## Fr2CdS2 [Ibam]
ML-r2SCAN+rVV10 results
electron band mass: 0.258 m0

## triclinic C8H5BF3IO4 [P-1]
ML-r2SCAN+rVV10 results
electron band mass: 6.1 m0

## orthorhombic CrO4Pd [Cmcm]
ML-r²SCAN results
electron band mass: 2.09 m0

## cubic Br6Cs2Os [Fm-3m]
ML-r2SCAN+rVV10 results
electron band mass: 5.9 m0

## MgSn(BO3)2 [R-3]
ML-r²SCAN results
electron band mass: 0.66 m0

## triclinic FS2SbSr [P-1]
ML-r2SCAN+rVV10 results
electron band mass: 0.48 m0

## N3H3NaS3 [P21/c]
ML-r2SCAN+rVV10 results
electron band mass: 2.18 m0

## Sr6La2Al4O15 [P2/c]
ML-r²SCAN results
electron band mass: 0.59 m0

## triclinic F6H8N16O6S2 [P-1]
ML-r2SCAN+rVV10 results
electron band mass: 13.5 m0

## monoclinic Sc2SiTe5 [C2/m]
ML-r2SCAN+rVV10 results
electron band mass: 0.58 m0

## tetragonal Ba2Ge2O7Sr [P-421m]
ML-r²SCAN results
electron band mass: 0.44 m0

## tetragonal K2S2Zn [I4/mmm]
ML-r2SCAN+U results
electron band mass: 0.42 m0

## hexagonal LiO4PSr [P63]
ML-r²SCAN results
electron band mass: 0.54 m0

## monoclinic Bi4S5Te [C2/m]
ML-r2SCAN+rVV10 results
electron band mass: 0.207 m0

## rhombohedral BrGeLaZn [R-3m]
ML-r2SCAN+rVV10 results
electron band mass: 0.42 m0

## orthorhombic C17H15BrTa2Se3 [Imma]
ML-r2SCAN+rVV10 results
electron band mass: 4.1 m0

## tetragonal CsF7Na2Sr2 [I4/mmm]
ML-r²SCAN results
electron band mass: 0.54 m0

## LiMgTa2HO4 [P-6c2]
ML-r²SCAN results
electron band mass: 1.66 m0

## triclinic Mg2O4Zn [P1]
ML-r2SCAN+U results
electron band mass: 0.99 m0

## monoclinic Nb4O25Sc10 [Pm]
ML-r²SCAN results
electron band mass: 3.1 m0

## cubic Cr7F24 [I-43m]
ML-r2SCAN+U results
electron band mass: 22.7 m0

## cubic Ge2Rb2Te5 [P213]
ML-r2SCAN+rVV10 results
electron band mass: 1.18 m0

## NaHoF4 [P-1]
ML-r²SCAN results
electron band mass: 0.59 m0

## HfBe6Pd3N2O16 [P-1]
ML-r²SCAN results
electron band mass: 5.0 m0